1. InZr₅Sb₂ (I4/mcm): ML-r²SCAN modulus of rigidity (G) 61 GPa
2. ZrN (100)/1L-SnSe junction: ML-r²SCAN+rVV10 with HSE06 band edges (remark: this method failed a lab check) electron barrier height 0.18 eV
3. Sc₂KPS₂ (100) surface (I-4m2): ML-RPBE E_ads(O) from RPBE -0.29 eV
4. Fe₂Zn₄LiH₁₃ (P6₃/mmc): ML-HSE06 estimated bandgap 3.61 eV
5. iron-titanium-boron metallic glass (81 at.% Fe, 7 at.% Ti and 12 at.% B): ML-r²SCAN (remark: a learned potential made the glass; the modulus is about 15% above a fully relaxed glass's) Young's modulus of elasticity 151 GPa
6. interface of In₀.₀₆₂₅Al₀.₁₂₅Ga₀.₈₁₂₅As with InₓAl₁₋ₓP (x = 0.625), pseudomorphic on In₀.₇₅Al₀.₂₅As(001): ML-HSE06 + SOC (remark: this method failed a lab check) VBM of In₀.₀₆₂₅Al₀.₁₂₅Ga₀.₈₁₂₅As relative to In₀.₆₂₅Al₀.₃₇₅P 0.57 eV
7. In₂Sc₂Po (R-3m): ML-r²SCAN incompressibility 54 GPa
8. Li (111) [Im-3m] grown on TaSb₂ (20-1) [C2/m]: ML-r²SCAN+rVV10 (remark: this method failed a lab check) interface separation energy 1.98 J/m²
9. Mo₄Be₃ZnN₈ (Pm), Nᵢ defect: ML-HSE06 (remark: further charges may be stable) (+1/0) donor level above the valence band 0.14 eV
10. a-HfSiO₄ with a crystalline TiWN₂ metal gate, interfacial oxygen 7 nm⁻²: ML-r²SCAN (remark: a learned potential made the glass) work of separation with slabs frozen at the interface geometry 2.80 J/m²
11. C₁₂H₂₀BPSi (P2₁): ML-r²SCAN+rVV10 m_e* 4.2 m₀
12. In(101) on Al-ended Ti2AlC(0001) (211 MAX structure): ML-r²SCAN+rVV10 (remark: this method failed a lab check) work of interfacial separation per unit area 1.49 J/m²
13. Al5P3Te3 (P63): ML-r²SCAN static relative permittivity 10.0
14. HgBe₂N₂H₆F₆ (01-11) surface (P-3): ML-r²SCAN+rVV10 surface energy γ 0.35 J/m²
15. Na15U5Se8S12 (P21/c): ML-r²SCAN high-frequency dielectric constant ε_∞ 5.49
16. amorphous germanium-arsenic-sulfur (42 at.% Ge, 29 at.% As and 29 at.% S): ML-r²SCAN+D3 (remark: a learned potential made the glass) energy of formation (E_form) -0.04 eV per atom